A machine-learned model estimated all of the following values to approximate the stated functional; they are not calculations or measurements. Some random noise has been added.

ML-estimated HSE06 puts the complex binding energy for neutral pair from neutral constituents (positive if bound) for a Bi–N defect pair (Bi$_{\mathrm{Ge}}$–N$_{\mathrm{i}}$) in diamond-cubic Ge (Fd-3m) at about 1.14 eV.
Result for the interface between Ag(111) and ZrO2-terminated cubic perovskite-structured BaZrO3(001) containing C at a coverage of 0.33 ML (remark: not checked against measurements), ML-estimated r²SCAN level, interfacial work of separation (both surfaces relaxed, impurity retained by the one that binds it more strongly): 0.2 J/m2.
In the case of the Mo_i defect at the plane of contact between a-SiO2 and SiGe3(001) (remark: an idealized interface; a learned potential made the glass), the segregation energy (minimum dopant energy over interface sites minus its energy within the semiconductor) from ML-estimated r²SCAN is about -1.18 eV.
Going by ML-estimated HSE06, the binding energy E_b (neutral pair from neutral constituents, positive = bound) for the complex formed by arsenic on the calcium site and an interstitial sulfur atom (As_Ca–Sᵢ) in cubic CaF₂ should be 5.29 eV.
If you need the binding energy E_b for neutral pair from neutral constituents (> 0 is attractive) for a Cu interstitial defect adjacent to a Ni interstitial defect in wurtzite beryllium monoxide, ML-estimated HSE06 gives 1.4 eV.
The ML-estimated HSE06 binding energy (positive if they attract) (between neutral defects) for a Na_{i}-Nb_{i} pair in boron nitride (F-43m) is 3.3 eV.
Q: What is the ML-estimated HSE06 pair binding energy for neutral pair from neutral constituents (energy released on pairing) for an oxygen interstitial defect neighboring a substitutional chlorine impurity at the nitrogen site in aluminium nitride (AlN)? A: 3.5 eV.
System: the a-TiO2/Ge(001) interface with one S atom in an interstitial position (remark: an idealized interface; a learned potential made the glass); functional: ML-estimated r²SCAN; segregation energy (negative when the best interface site is more stable than a site inside the semiconductor): -1.00 eV.
